Approximate values from a learned model (not calculations)

compound  functional  remark  work of separation [J/m²]
bcc W(110) on BaSrTi$_2$O$_6$(100) [perovskite (110)]  ML-r2SCAN+rVV10  this method failed a lab check  2.0
CuInS$_2$(101) on Cs$_2$O(10-14)  ML-r2SCAN+rVV10  this method failed a lab check  0.8
Cu$_2$HgGeS$_4$(110) on Bi$_2$S$_3$(100)  ML-r2SCAN+rVV10  this method failed a lab check  0.4
ZrIr$_3$(100) on GaP(110)  ML-r2SCAN+rVV10  this method failed a lab check  3.8